# ML estimates for possibly hypothetical materials (not first-principles results)

Calculations on a Si-on-Mg antisite (Si_Mg) in MgSiO₃ (magnesium metasilicate) in R3̄, rhombohedral (at the chemical potential limit most favorable to the defect) with ML-r2SCAN with HSE06 band edges (remark: further charges may be stable) yield a formation energy (EF = Eg/2) of 1.87 eV.

With ML-r2SCAN with HSE06 band edges, we obtain for substitutional F on the O site (F_O) in TiO₂ (titanium(IV) oxide) in P4₂/mnm, tetragonal (at the chemical potential limit most favorable to the defect) (remark: further charges may be stable) a formation energy (EF = Eg/2) of -1.27 eV.

With ML-r2SCAN with HSE06 band edges, we obtain for Zr on Y's site in CaY2S4 in Pnma (in the growth that favours it most) (remark: further charges may be stable) a formation energy (EF = Eg/2) of -0.54 eV.

With ML-r2SCAN with HSE06 band edges, we obtain for a Ca-on-Ba antisite (Ca_Ba) in BaCa₂O₃ (barium calcium oxide) in P3̄m1, trigonal (at the chemical potential limit most favorable to the defect) (remark: further charges may be stable) a formation energy (EF = Eg/2) of -0.10 eV.

With an ML model of the study of a defect (r2SCAN, against HSE06's band edges), we obtain for Sc on Hf's site in Na3LiHf2S6 in C2/m (remark: further charges may be stable) a defect formation energy at mid-gap under the most favorable growth conditions of -0.10 eV.

With an ML model of the study of a defect (r2SCAN, against HSE06's band edges), we obtain for substitutional Mg on the Ga site (Mg_Ga) in Ag₂Ga₂SeS₃ in C2, monoclinic (remark: further charges may be stable) a defect formation energy at mid-gap under the most favorable growth conditions of 0.43 eV.

With an ML model of the study of a defect (r2SCAN, against HSE06's band edges), we obtain for substitutional Rh on the Ge site (Rh_Ge) in GaGeO₃ in P3̄1m, trigonal (remark: further charges may be stable) a defect formation energy at mid-gap under the most favorable growth conditions of 2.98 eV.

With an ML model of the study of a defect (r2SCAN, against HSE06's band edges), we obtain for a Se interstitial (Seᵢ) in Hf₃Mg₂Zn₂Ge₃O₁₆ in Cc, monoclinic (remark: further charges may be stable) a defect formation energy at mid-gap under the most favorable growth conditions of 4.33 eV.

With ML-r2SCAN with HSE06 band edges, we obtain for a H interstitial (Hᵢ) in Y₃ONSe₂ in C2/m, monoclinic (at the chemical potential limit most favorable to the defect) (remark: further charges may be stable) a formation energy (EF = Eg/2) of 0.43 eV.

With ML-r2SCAN with HSE06 band edges, we obtain for substitutional N on the O site (N_O) in Sc₃IrO₆ (scandium iridium oxide) in R3̄, rhombohedral (at the chemical potential limit most favorable to the defect) (remark: further charges may be stable) a formation energy (EF = Eg/2) of 2.78 eV.

Calculations on substitutional Hf on the Cu site (Hf_Cu) in La₃CuS₅ (lanthanum copper sulfide) in Pnma, orthorhombic (at the chemical potential limit most favorable to the defect) with ML-r2SCAN with HSE06 band edges (remark: further charges may be stable) yield a formation energy (EF = Eg/2) of 1.39 eV.

Calculations on Al on Zn's site in Cd4ZnS5 in R3m (in the growth that favours it most) with ML-r2SCAN with HSE06 band edges (remark: further charges may be stable) yield a formation energy (EF = Eg/2) of -0.60 eV.

Calculations on a Bi-on-Ga antisite (Bi_Ga) in Mg₆Cd₂Ga₅Bi₃O₂₀ in P1̄, triclinic (at the chemical potential limit most favorable to the defect) with ML-r2SCAN with HSE06 band edges (remark: further charges may be stable) yield a formation energy (EF = Eg/2) of 1.44 eV.

With ML-r2SCAN with HSE06 band edges, we obtain for Se on S's site in Rb2PdSi5S12 in P4/nbm (in the growth that favours it most) (remark: further charges may be stable) a formation energy (EF = Eg/2) of 0.11 eV.

With ML-r2SCAN+rVV10 with HSE06 band edges, we obtain for S vacancy in Al3Zn6CuAg2S12 in P-1 (in the growth that favours it most) (remark: further charges may be stable) a formation energy (EF = Eg/2) of 2.53 eV.

With ML-r2SCAN with HSE06 band edges, we obtain for a Sb vacancy (V_Sb) in SbBrF₂ in Pca2₁, orthorhombic (at the chemical potential limit most favorable to the defect) (remark: further charges may be stable) a formation energy (EF = Eg/2) of 1.22 eV.